Estimated by a model fitted to DFT

ML-r2SCAN+rVV10 predicts that P2/c ScTaO4 (110)/Pm-3m UO3 (110) has a work of separation per unit area of 1.21 J/m².